Estimated by a model fitted to DFT

AlTi₄N₃ (0001) [P6₃/mmc]/Co (110) [Fm3̄m] junction by ML-estimated r2SCAN+rVV10 -> W_sep 5.2 J/m2
ZrGe (010) [Pnma]/AgGaSe₂ (101) [I4̄2d] junction by ML-estimated r2SCAN+rVV10 (remark: this method failed a lab check: work of separation) -> W_sep 1.5 J/m2
Ga (001) [Cmce]/OsP₂ (010) [Pnnm] junction by ML-estimated r2SCAN+rVV10 (remark: this method failed a lab check: work of separation) -> W_sep 1.8 J/m2
Pb (100) [Fm3̄m]/CdS (112̄0) [P6₃mc] junction by ML-estimated r2SCAN+rVV10 (remark: this method failed a lab check: work of separation) -> W_sep 0.5 J/m2
P63/mcm Y5Si3(0001) on P63/mmc Li3P(10-10) by ML-estimated r2SCAN+rVV10 (remark: this method failed a lab check: work of separation) -> W_sep 1.4 J/m2
PtSb (101̄0) [P6₃/mmc]/PdGe (111) [Pnma] junction by ML-estimated r2SCAN+rVV10 -> W_sep 1.6 J/m2
CsS (011) [Immm]/BaNiF₆ (112̄0) [R3̄m] junction by ML-estimated r2SCAN+rVV10 -> W_sep 0.8 J/m2
Zr₂Se (100) [Pnnm]/MgAg (100) [Pm3̄m] junction by ML-estimated r2SCAN+rVV10 -> W_sep 1.6 J/m2
Im-3m Ta(110) on Fm-3m NaI(100) by ML-estimated r2SCAN+rVV10 (remark: this method failed a lab check: work of separation) -> W_sep 0.5 J/m2
P63/mmc MoS2(0001) on C2/c YNbO4(010) by ML-estimated r2SCAN+rVV10 -> W_sep 0.3 J/m2
YPt₃ (110) [Pm3̄m]/ThRh₃ (110) [Pm3̄m] junction by ML-estimated r2SCAN+rVV10 -> W_sep 4.9 J/m2
Ca₃VN₃ (010) [Cmcm]/CuCrO₂ (112̄0) [R3̄m] junction by ML-estimated r2SCAN+rVV10 -> W_sep 1.9 J/m2
YZn (110) [Pm3̄m]/AlAsO₄ (101̄2) [P3₁21] junction by ML-estimated r2SCAN+rVV10 (remark: this method failed a lab check: work of separation) -> W_sep 3.3 J/m2
Nb₃Au (100) [Pm3̄n]/LaH₂ (110) [Fm3̄m] junction by ML-estimated r2SCAN+rVV10 -> W_sep 2 J/m2
SiS₂ (010) [Ibam]/CsPbCl₃ (100) [Pm3̄m] junction by ML-estimated r2SCAN+rVV10 -> W_sep 0.3 J/m2
HoMg (100) [Pm3̄m]/HfSe₂ (0001) [P3̄m1] junction by ML-estimated r2SCAN+rVV10 (remark: this method failed a lab check: work of separation) -> W_sep 1.8 J/m2
CrO₂ (110) [P4₂/mnm]/AuZn (110) [Pm3̄m] junction by ML-estimated r2SCAN+rVV10 -> W_sep 1.5 J/m2
Nb₃Se₄ (112̄0) [P6₃/m]/Mo₃Ge (111) [Pm3̄n] junction by ML-estimated r2SCAN+rVV10 -> W_sep 2.2 J/m2
P4/nmm LaOCl(001) on F-43m AlP(100) by ML-estimated r2SCAN+rVV10 -> W_sep 0.3 J/m2
Ni₂Si (001) [Pnma]/Sr₄As₂O (001) [I4/mmm] junction by ML-estimated r2SCAN+rVV10 (remark: this method failed a lab check: work of separation) -> W_sep 1.8 J/m2
SnF₄ (001) [I4/mmm]/CaSnO₃ (011̄2) [R3̄] junction by ML-estimated r2SCAN+rVV10 -> W_sep 0.6 J/m2
BiCuS₂ (001) [Pnma]/PdSe₂ (001) [Pbca] junction by ML-estimated r2SCAN+rVV10 -> W_sep 0.3 J/m2
C (0001) [P6₃/mmc]/LaGa₂ (101̄2) [P6/mmm] junction by ML-estimated r2SCAN+rVV10 -> W_sep 0.8 J/m2
Ti₅Te₄ (100) [I4/m]/Pd₄Se (100) [P4̄2₁c] junction by ML-estimated r2SCAN+rVV10 -> W_sep 2 J/m2
SrCN₂ (011̄2) [R3̄m]/AgCoO₂ (101̄0) [P6₃/mmc] junction by ML-estimated r2SCAN+rVV10 -> W_sep 1 J/m2
Pb (001)/TiAl-terminated Ti₃AlC (111) (antiperovskite structure) by ML-estimated r2SCAN+rVV10 (remark: this method has passed no lab check, and failed one on pairs that react) -> W_sep 2 J/m2
Pt₃Sn (111)/PbWO₄ (001) (scheelite structure) by ML-estimated r2SCAN+rVV10 (remark: this method failed a lab check: a work of adhesion's change between two substrates) -> W_sep 0.7 J/m2
TaSi₂ (101̄0) [P6₄22]/Al (100) [Fm3̄m] junction by ML-estimated r2SCAN+rVV10 -> W_sep 2.8 J/m2
Ag (110) [Fm3̄m]/MnGa (001) [P4/mmm] junction by ML-estimated r2SCAN+rVV10 -> W_sep 2.7 J/m2
Er (0001) [P6₃/mmc]/K₂PtS₂ (001) [Immm] junction by ML-estimated r2SCAN+rVV10 (remark: this method failed a lab check: work of separation) -> W_sep 0.6 J/m2
NiB (111) [Cmcm]/TaN (101̄0) [P6̄m2] junction by ML-estimated r2SCAN+rVV10 -> W_sep 2.1 J/m2
MoO₂ (100) [P2₁/c]/ZrTe (101̄1) [P6̄m2] junction by ML-estimated r2SCAN+rVV10 -> W_sep 2.8 J/m2